# Predictions of a model fitted to DFT for materials that may not exist (not calculations)

With ML-HSE06 on a learned potential's paths, we obtain for Sr migration by the interstitial mechanism in Sr4HfTi3O12 (I4mm) (charge: 2, path: the easiest) a barrier height for migration of 0.62 eV.

With ML-HSE06 on a learned potential's paths, we obtain for migration of the Mg interstitial in cubic MgNi₃S₄ (P-43m, cubic) (ion charge: 2, path: the easiest) a barrier height for migration of 0.62 eV.

With ML-HSE06 on a learned potential's paths, we obtain for migration of the Rb vacancy in rhombohedral Rb₂Na₂CdP₂ (R-3m, rhombohedral) (ion charge: 2, path: the easiest) a barrier height for migration of 0.41 eV.

Calculations on N migration by the vacancy mechanism in Ti3CoN (Cmcm) (path: the easiest) with ML-r2SCAN on a learned potential's paths yield a barrier height for migration of 3.09 eV.

Calculations on migration of the Ta interstitial in monoclinic PtTa₇Nb₇WO₄₀ (Cm, monoclinic) (ion charge: 1, path: the easiest) with ML-HSE06 on a learned potential's paths yield a barrier height for migration of 2.19 eV.

With ML-r2SCAN+rVV10 on a learned potential's paths, we obtain for migration of the Bi vacancy in trigonal PdBi₂ (P-3m1, trigonal) (path: the easiest) a barrier height for migration of 0.69 eV.

Calculations on O migration by the vacancy mechanism in K4TeO5 (I4) (charge: -2, path: the easiest) with ML-r2SCAN on a learned potential's paths yield a barrier height for migration of 0.79 eV.

With ML-r2SCAN+U on a learned potential's paths, we obtain for migration of the Ni vacancy in tetragonal NiBi₂O₄ (P4₂/mbc, tetragonal) (ion charge: 2, path: the easiest) a barrier height for migration of 1.79 eV.

With ML-HSE06 on a learned potential's paths, we obtain for migration of the Ag interstitial in hexagonal La₃AgGeS₇ (P6₃, hexagonal) (ion charge: 1, path: the easiest) a barrier height for migration of 0.25 eV.

With ML-r2SCAN on a learned potential's paths, we obtain for migration of the Na interstitial in monoclinic Na₂Pm₂B₂TeO₁₀ (P2₁/c, monoclinic) (ion charge: 1, path: the easiest) a barrier height for migration of 0.17 eV.

With ML-r2SCAN on a learned potential's paths, we obtain for migration of the Sr interstitial in monoclinic Sr₃La(SiN₂)₂F₅ (Cm, monoclinic) (ion charge: 2, path: the easiest) a barrier height for migration of 0.90 eV.

Calculations on migration of the Sr vacancy in trigonal Sr₃O(OH)₄ (P-3m1, trigonal) (ion charge: 2, path: the easiest) with ML-r2SCAN on a learned potential's paths yield a barrier height for migration of 1.02 eV.

Calculations on migration of the K vacancy in trigonal KAuIn₂SeS₃ (P3m1, trigonal) (ion charge: 1, path: the easiest) with ML-HSE06 on a learned potential's paths yield a barrier height for migration of 0.59 eV.

Calculations on migration of the Sb vacancy in rhombohedral Sb₂Sn₃ (R-3m, rhombohedral) (ion charge: 3, path: the easiest) with ML-HSE06 on a learned potential's paths yield a barrier height for migration of 0.67 eV.

Calculations on migration of the In vacancy in cubic In₃GaAs₂P₂ (P-43m, cubic) (ion charge: 3, path: the easiest) with ML-r2SCAN on a learned potential's paths yield a barrier height for migration of 1.63 eV.

Calculations on migration of the Al vacancy in monoclinic ScNb₂AlO₈ (C2/m, monoclinic) (ion charge: 3, path: the easiest) with ML-HSE06 on a learned potential's paths yield a barrier height for migration of 2.01 eV.

With ML-HSE06 on a learned potential's paths, we obtain for migration of the Ge vacancy in orthorhombic Ga₃SnGe₂O₆ (Pca2₁, orthorhombic) (ion charge: 1, path: the easiest) a barrier height for migration of 1.29 eV.

With ML-r2SCAN on a learned potential's paths, we obtain for migration of the Ge vacancy in hexagonal AlGe₂ (P6₂22, hexagonal) (path: the easiest) a barrier height for migration of 0.26 eV.

Calculations on migration of the Cd interstitial in tetragonal CdSiN₂ (I-42d, tetragonal) (ion charge: 2, path: the easiest) with ML-HSE06 on a learned potential's paths yield a barrier height for migration of 0.44 eV.

With ML-r2SCAN+rVV10 on a learned potential's paths, we obtain for migration of the Ag vacancy in monoclinic AgZnGaS₃ (Cm, monoclinic) (ion charge: 1, path: the easiest) a barrier height for migration of 0.67 eV.

Calculations on migration of the Zn interstitial in cubic Zn₄TeS₃ (P-43m, cubic) (ion charge: 2, path: the easiest) with ML-r2SCAN+rVV10 on a learned potential's paths yield a barrier height for migration of 0.45 eV.

With ML-r2SCAN on a learned potential's paths, we obtain for migration of the Mo vacancy in cubic Mo (Fd-3m, cubic) (path: the easiest) a barrier height for migration of 1.33 eV.

Calculations on Si migration by the interstitial mechanism in ZnAlSiP3 (Cm) (charge: 1, path: the easiest) with ML-r2SCAN+rVV10 on a learned potential's paths yield a barrier height for migration of 0.85 eV.

With ML-r2SCAN+rVV10 on a learned potential's paths, we obtain for migration of the In interstitial in cubic In₈SbP₇ (F-43m, cubic) (path: the easiest) a barrier height for migration of 0.67 eV.